crystal  space group  theory  estimated band gap Eg [eV]
CuAu4  No. 12  ML-DFT-r2SCAN  0.00
Ba2AlGa2  No. 71  ML-DFT-r2SCAN  0.00
Ni3VO4  No. 31  ML-r2SCAN+U+rVV10  0.58
ScV2Pd  No. 99  ML-DFT-r2SCAN  0.00